Compound, Method, Remark, Unrelaxed interfacial separation energy per unit area [J m-2]
crystalline HfAlN2 on amorphous Al2O3, ML-r²SCAN, a learned potential made the glass, 2.59
"Nb3Ca on a-Al2O3, with 2 O/nm² at the interface", ML-r²SCAN, a learned potential made the glass, 2.65
"crystalline Hf3ScN4 on a-ZrO2, with 2 O/nm² at the interface", ML-r²SCAN, a learned potential made the glass, 4.66
BaZr on a-SiO2, ML-r²SCAN, a learned potential made the glass, 2.57
crystalline WMoC2 on a-ZrO2, ML-r²SCAN, a learned potential made the glass, 1.55
largely disordered La3Ru on a-ZrO2, ML-r²SCAN, a learned potential made the glass, 4.20
CaNb on amorphous Al2O3, ML-r²SCAN, a learned potential made the glass, 2.63
"largely disordered AuTl on a-Al2O3, with 7 O/nm² at the interface", ML-r²SCAN, a learned potential made the glass, 2.15